NiAl(110) on top of scheelite-type BaWO<sub>4</sub>(001)
functional: ML-r²SCAN+rVV10
remark: this method failed a lab check
interface separation energy: 0.60 J/m2

Al(111) on top of FeSi-type CoSi(110)
functional: ML-r²SCAN+rVV10
remark: this method failed a lab check
interface separation energy: 2.32 J/m2

Cr(110) on top of thortveitite-type Y<sub>2</sub>Si<sub>2</sub>O<sub>7</sub>(110)
functional: ML-r²SCAN+rVV10
remark: this method failed a lab check
interface separation energy: 1.44 J/m2

CoAl(110) on top of rock salt-type BaO(110)
functional: ML-r²SCAN+rVV10
remark: this method failed a lab check
interface separation energy: 1.30 J/m2

Os(0001) on top of molybdenum disilicide-type WSi<sub>2</sub>(110)
functional: ML-r²SCAN+rVV10
remark: this method failed a lab check
interface separation energy: 5.27 J/m2

Mo(110) on WO3(−101) (monoclinic tungsten trioxide structure)
functional: ML-r²SCAN+rVV10
remark: this method failed a lab check
interface separation energy: 1.69 J/m2

Ce(001) on top of FeB-type TiSi(210)
functional: ML-r²SCAN+rVV10
remark: this method failed a lab check
interface separation energy: 2.66 J/m2

Ir(111) on top of Ti-terminated 312 MAX-type Ti<sub>3</sub>SiC<sub>2</sub>(0001)
functional: ML-r²SCAN+rVV10
remark: this method failed a lab check
interface separation energy: 6.27 J/m2

NiAl(110) on top of rutile-type RuO<sub>2</sub>(100)
functional: ML-r²SCAN+rVV10
remark: this method failed a lab check
interface separation energy: 2.95 J/m2

TiAl(101) on top of N-terminated ε-Fe2N-type Ta<sub>2</sub>N(0001)
functional: ML-r²SCAN+rVV10
remark: this method failed a lab check
interface separation energy: 4.03 J/m2

Ir(001) on top of calcium hexaboride-type YB<sub>6</sub>(111)
functional: ML-r²SCAN+rVV10
remark: this method failed a lab check
interface separation energy: 4.06 J/m2

Au(111) on Ta2O5(111) (B-type pentoxide structure)
functional: ML-r²SCAN+rVV10
remark: this method failed a lab check
interface separation energy: 0.57 J/m2